Rough figures, taken from calculations and perturbed at random

Within approximate HSE06, a Si–Si defect pair (Si_C–Si_C) in carbon (C) [#227] is found to have a (0/2−) thermodynamic transition level above the valence band edge of 5.02 eV.
N on Se's site next to a vacancy of Zn in zinc-blende ZnSe [F-43m] was studied in approximate HSE06 (remark: the host may rearrange around N_Se–v_Zn(+1); N_Se–v_Zn can rearrange into a lower defect), where its (+/2−) thermodynamic transition level above the valence band edge equals -0.03 eV.
Within approximate r²SCAN, N migration by the interstitial mechanism in Nb [Im-3m] (bcc) is found to have a 3D migration energy barrier E_m of 1.74 eV.
Within approximate HSE06, Be on Ga's site next to N on O's site in beta-Ga2O3 [C2/m] (remark: Be_Ga–N_O(+4) has rearranged away from the named sites; Be_Ga–N_O(+4) may not be converged; the host may rearrange around Be_Ga–N_O(+4)) is found to have a binding energy (positive = bound) for (Be_Ga-N_O) (q = +4) formed from Be_Ga (q = 0) + N_O (q = +4) of 2.17 eV.
C on Ga's site next to Sn on Ga's site in wurtzite GaN [P63mc] was studied in approximate HSE06, where its binding energy (positive = bound) for Fermi energy at the valence band edge equals -0.83 eV.
Within approximate HSE06, a vacancy–H defect pair (V_Si–H_i) in β-silicon nitride (remark: the host may rearrange around v_Si–H_i(-1)) is found to have a (−/3−) thermodynamic transition level above the valence band edge of 2.6 eV.
Within approximate HSE06, a Ta–vacancy defect pair (Ta_Zr–V_O) in monoclinic zirconium dioxide is found to have a binding energy (positive = bound) for (Ta_Zr-V_O) (q = +3) formed from Ta_Zr (q = +1) + V_O (q = +2) of -0.58 eV.
Within approximate HSE06, an Al–C defect pair (Al_Si–C_N) in sinoite (disilicon dinitride oxide) is found to have a (0/−) thermodynamic transition level above the valence band edge of 1.18 eV.
Within approximate HSE06, a H–H defect pair (H_i–H_i) in germanium-I is found to have a binding energy (positive = bound) for Fermi energy at the valence band edge of 1.18 eV.
Within approximate HSE06, a N–N defect pair (N_O–N_O) in ferroelectric orthorhombic hafnia is found to have a (3+/2+) thermodynamic transition level above the valence band edge of 1.4 eV.
Within approximate r²SCAN, C_i migration in rutile titanium dioxide (+4 charge state) is found to have a migration barrier height along [0 0 1] of 0.97 eV.
Within approximate HSE06, interstitial F (F_i) in 4H-silicon carbide [#186] is found to have a (+/−) thermodynamic transition level below the conduction band edge of 2.32 eV.
Br_i migration in bulk 2H-tungsten disulfide (+1 charge state) was studied in approximate HSE06, where its migration energy barrier E_m parallel to the (0 0 1) plane equals 0.2 eV.
A Mg–Si defect pair (Mg_Al–Si_Al) in theta-aluminum oxide was studied in approximate HSE06, where its binding energy (positive = bound) for (Mg_Al-Si_Al) (q = -2) formed from Mg_Al (q = -1) + Si_Al (q = -1) equals -0.11 eV.
Within approximate HSE06, a Ga–N defect pair (Ga_Hf–N_O) in ordered Hf0.5Zr0.5O2 [#7] (ordered alloy) (remark: Ga_Hf–N_O(+6) may not be converged; the host may rearrange around Ga_Hf(+1); the host may rearrange around N_O(+5); N_O(+5) may not be converged) is found to have a binding energy (positive = bound) for (Ga_Hf-N_O) (q = +6) formed from Ga_Hf (q = +1) + N_O (q = +5) of 2.45 eV.
Within approximate HSE06, N on Se's site next to O on Se's site in 2H-WSe2 [P63/mmc] is found to have a binding energy (positive = bound) for (N_Se-O_Se) (q = 0) formed from N_Se (q = 0) + O_Se (q = 0) of 0.11 eV.
Within approximate HSE06, a Si-site vacancy (V_Si) in alpha-quartz silica [#154] (remark: the host may rearrange around v_Si(-2)) is found to have a (0/2−) thermodynamic transition level below the conduction band edge of 3.4 eV.
A Mg–Zr defect pair (Mg_Al–Zr_Al) in wurtzite aluminum nitride [#186] was studied in approximate HSE06, where its binding energy (positive = bound) for neutral pair from neutral constituents equals 4.73 eV.
As on B's site next to interstitial H in cubic BAs [F-43m] was studied in approximate HSE06, where its binding energy (positive = bound) for Fermi energy at mid-gap equals 2.16 eV.
A Zn–C defect pair (Zn_Si–C_i) in c-silicon was studied in approximate HSE06 (remark: Zn_Si–C_i can rearrange into a lower defect), where its binding energy (positive = bound) for (Zn_Si-C_i) (q = -1) formed from Zn_Si (q = -1) + C_i (q = 0) equals 1.28 eV.
Within approximate r²SCAN, In_i migration in hexagonal lanthana (+3 charge state) (remark: The lowest form's or the saddle's largest moves, in the smaller cell and then in HSE06, add up to over 0.8 Å, so HSE06's value is less sure) is found to have a migration energy barrier E_m parallel to the (0 0 1) plane of 1.19 eV.
Within approximate HSE06, a Si–Zn defect pair (Si_In–Zn_Ga) in CuAu-I ordered In0.5Ga0.5As [#115] (ordered alloy) is found to have a binding energy (positive = bound) for neutral pair from neutral constituents of 0.6 eV.
Na_i migration in orthorhombic yttrium fluoride (+1 charge state) was studied in approximate HSE06, where its migration barrier height along [0 1 0] equals 1.32 eV.
Mg on Zn's site next to interstitial Zn in wurtzite ZnO [P63mc] was studied in approximate HSE06 (remark: Mg_Zn–Zn_i(+2) has rearranged away from the named sites), where its binding energy (positive = bound) for neutral pair from neutral constituents equals 0.12 eV.
Within approximate HSE06, an O–vacancy defect pair (O_As–V_Al) in B3 aluminum arsenide (remark: v_Al can rearrange into a lower defect) is found to have a binding energy (positive = bound) for (O_As-V_Al) (q = -1) formed from O_As (q = +1) + V_Al (q = -2) of 2.31 eV.
A N–vacancy defect pair (N_O–V_O) in zirconium silicate (ZrSiO4) [#141] was studied in approximate HSE06, where its binding energy (positive = bound) for neutral pair from neutral constituents equals 0.71 eV.
Mg on In's site next to Si on In's site in bixbyite In2O3 [Ia-3] was studied in approximate HSE06, where its (+/0) thermodynamic transition level above the valence band edge equals 0.38 eV.
Within approximate HSE06, interstitial H in wurtzite BeO [P63mc] is found to have a (+/−) thermodynamic transition level above the valence band edge of 5.24 eV.
A Mg–N defect pair (Mg_Cu–N_O) in cuprite copper(I) oxide was studied in approximate HSE06 (remark: Mg_Cu–N_O(+1) has rearranged away from the named sites; Mg_Cu–N_O(0) has rearranged away from the named sites), where its (+/0) thermodynamic transition level above the valence band edge equals -0.03 eV.
Within approximate HSE06, Al on Ge's site next to Al on Ge's site in rutile GeO2 [P42/mnm] is found to have a (−/2−) thermodynamic transition level above the valence band edge of 0.47 eV.
Interstitial vanadium diffusion in zinc-blende gallium phosphide (neutral, unpaired electrons: 5) was studied in approximate r²SCAN, where its 3D migration energy barrier E_m equals 0.97 eV.
Within approximate HSE06, a N–vacancy defect pair (N_O–V_O) in IGZO (InGaZnO4) [#10] (ordered alloy) (remark: the host may rearrange around N_O–v_O(+7); N_O–v_O(+7) may not be converged; N_O(+5) may not be converged) is found to have a binding energy (positive = bound) for (N_O-V_O) (q = +7) formed from N_O (q = +5) + V_O (q = +2) of -1.46 eV.